Predictions of a model fitted to DFT for known or invented materials.

Calculations on MnAlSiB2 [Pnma] with ML-r2SCAN yield an ε2 at 0.5 eV excluding the intraband (Drude) term of 29.7.

Calculations on Al7Mn5Ca [Imm2] with ML-r2SCAN yield an ε2 at 0.5 eV excluding the intraband (Drude) term of 77.

With ML-r2SCAN, we obtain for PtH [P63/mmc] an ε2 at 0.5 eV excluding the intraband (Drude) term of 23.8.

Calculations on YZnFe8Rh10 [P2/m] with ML-r2SCAN yield an ε2 at 0.5 eV excluding the intraband (Drude) term of 34.6.

Calculations on Cu6Ga5Sc [P2_1/m] with ML-r2SCAN yield an ε2 at 0.5 eV excluding the intraband (Drude) term of 99.

Calculations on Ga4Ni2YLa [Amm2] with ML-r2SCAN yield an ε2 at 0.5 eV excluding the intraband (Drude) term of 50.

With ML-r2SCAN, we obtain for ZnTiZr4 [Cmmm] an ε2 at 0.5 eV excluding the intraband (Drude) term of 76.

Calculations on AgNiCaSi2 [I-4m2] with ML-r2SCAN yield an ε2 at 0.5 eV excluding the intraband (Drude) term of 46.

With ML-r2SCAN, we obtain for Zr3Ru2Al [P4/mmm] an ε2 at 0.5 eV excluding the intraband (Drude) term of 43.7.

Calculations on Pt5Co6FeBa [P-42m] with ML-r2SCAN yield an ε2 at 0.5 eV excluding the intraband (Drude) term of 65.

With ML-r2SCAN, we obtain for YIr3Si7 [R-3c] an ε2 at 0.5 eV excluding the intraband (Drude) term of 4.52.

Calculations on Au3Pd2Pa2 [C2/m] with ML-r2SCAN yield an ε2 at 0.5 eV excluding the intraband (Drude) term of 59.

With ML-r2SCAN, we obtain for GaZrAu2 [Fm-3m] an ε2 at 0.5 eV excluding the intraband (Drude) term of 10.1.

With ML-r2SCAN, we obtain for Ti2CuC [R-3m] an ε2 at 0.5 eV excluding the intraband (Drude) term of 59.

With ML-r2SCAN, we obtain for AlZn3Co4 [R-3m] an ε2 at 0.5 eV excluding the intraband (Drude) term of 50.

With ML-r2SCAN+rVV10, we obtain for Au2FeTe6 [P-31m] an ε2 at 0.5 eV excluding the intraband (Drude) term of 103.

Calculations on YTa4SiB2 [I4/mcm] with ML-r2SCAN yield an ε2 at 0.5 eV excluding the intraband (Drude) term of 48.

Calculations on Ti5Rh6V [Pm] with ML-r2SCAN yield an ε2 at 0.5 eV excluding the intraband (Drude) term of 61.

With ML-r2SCAN, we obtain for WTi2Zr [P4/mmm] an ε2 at 0.5 eV excluding the intraband (Drude) term of 80.

With ML-r2SCAN, we obtain for VHf2C3 [P-3m1] an ε2 at 0.5 eV excluding the intraband (Drude) term of 41.1.

With ML-r2SCAN, we obtain for Sc5Os2Sn12 [C2/m] an ε2 at 0.5 eV excluding the intraband (Drude) term of 70.

Calculations on Sc2SnGe2Pd9Au4 [I-4] with ML-r2SCAN yield an ε2 at 0.5 eV excluding the intraband (Drude) term of 70.

Calculations on Al4ZrHf3 [P6_3/mmc] with ML-r2SCAN yield an ε2 at 0.5 eV excluding the intraband (Drude) term of 56.

Calculations on Pd10Sn2In3Zr15 [P4/mmm] with ML-r2SCAN yield an ε2 at 0.5 eV excluding the intraband (Drude) term of 88.